- amorphous Si85Co8Zr7 oxide: ML-r2SCAN with HSE06's shift (remark: a learned potential made the glass; this method failed a lab check) predicted Tauc optical gap 5.67 eV
- F-43m ZnSe(100) on P-4m2 AlInP2(100) [zincblende (110)]: ML-r2SCAN+rVV10 with HSE06 band edges valence band offset of ZnSe with respect to AlInP₂ -0.26 eV
- BaSi2 [Fd-3m], neutral Ba vacancy, Ba-rich: ML-r2SCAN formation enthalpy 2.57 eV
- ZnAu₂SiS₄ [I-4, no. 82], sulfur diffusion via vacancies, ion charge: -2, path: the easiest: ML-r2SCAN+rVV10 on a learned potential's paths migration energy barrier 0.75 eV
- Hf2TcRh [P4/mmm]: ML-r2SCAN bulk elastic modulus 198 GPa
- amorphous Sb24Zn45Ga9Se22: ML-r2SCAN+rVV10 (remark: a learned potential made the glass) density 5.60 g/cm³
- Mg₂In₄Fe [P1, no. 1]: ML-r2SCAN ħω_p 3.06 eV
- La₅Sb₃ [P6₃/mcm, no. 193], (0001) surface plane: ML-r2SCAN+rVV10 γ_surf 0.92 J/m2
- MgZn₂SrSe₄ [I-42m, no. 121], (110) surface plane, from the bulk band edges: ML-HSE06 ionization potential 5.80 eV
- ZrRu3C [Pm-3m], (310) surface: ML-r2SCAN γ_surf 2.83 J/m2
- Al₄SnSb₂Se [I-42m, no. 121], copper dopant on a tin site (CuSn): ML-HSE06 (remark: further charges may be stable) acceptor ionization energy (-/0) 0.17 eV
- Li₅BiTe [P2/c, no. 13], oxygen dopant on a tellurium site (OTe): ML-r2SCAN+rVV10 with HSE06 band edges (remark: further charges may be stable) acceptor ionization energy (-/0) 1.49 eV